Surrogate-model predictions.

Calculations on AuGa4Sc (#216) with ML-r²SCAN yield a highest phonon frequency of 242 cm-1.

Calculations on Bi10Mg5Si16 (#216) with ML-r²SCAN yield a highest phonon frequency of 415 cm-1.

With ML-r²SCAN, we obtain for CaB2C2 (#140) a highest phonon frequency of 1301 cm-1.

With ML-r²SCAN, we obtain for In(SO4)Cl (P21/c) a highest phonon frequency of 1295 cm-1.

With ML-r2SCAN+rVV10, we obtain for ZnHgCa2Se4 (#121) a highest phonon frequency of 265 cm-1.

With ML-r²SCAN, we obtain for BiSr3O3F3 (#62) a highest phonon frequency of 598 cm-1.

Calculations on SnAsBrF6 (#6) with ML-r²SCAN yield a highest phonon frequency of 676 cm-1.

With ML-r²SCAN, we obtain for Y3NiC4 (Immm) a highest phonon frequency of 1141 cm-1.

Calculations on ZnCaSrSb2 (#36) with ML-r2SCAN+rVV10 yield a highest phonon frequency of 238 cm-1.

With ML-r²SCAN, we obtain for LiP3S8 (#14) a highest phonon frequency of 670 cm-1.

Calculations on CrGeSe4 (#12) with ML-r2SCAN+rVV10 yield a highest phonon frequency of 285 cm-1.

Calculations on SrGeTeS2 (P212121) with ML-r²SCAN yield a highest phonon frequency of 408 cm-1.